Machine-learning estimates, not calculations

With surrogate r2SCAN, we obtain for Si migration by the vacancy mechanism in HfO2 (Pca21) (polar orthorhombic, on O's site, paired with a vacancy of O, charge 0) a kinetic barrier to long-range diffusion of 2.12 eV.

Calculations on diffusing N interstitials [+3] in SiC (P63mc) (4H) with ML-estimated r2SCAN yield a migration barrier of 1.59 eV.